Estimates, from a fitted model

For each compound: ML-estimated atomic volume [Å³/atom]; ML-estimated bulk modulus B [gigapascals]; ML-estimated hardness [GPa]
H7N5O9, 10.18 11.9 0.63
Cr2Cu2H2O9, 11.52 48.6 4.1
Sr5Li2W3O15, 12.59 107 6.7
Ir3O, 12.79 307 8
Er2Hg, 26.0 67 1.5
ZnH5Li3Nb5O3, 10.23 123 6.4
Sr3Si2P4, 24.8 54 4.7
LiSn3Pd (I4mm, no. 107), 21.3 70 2.6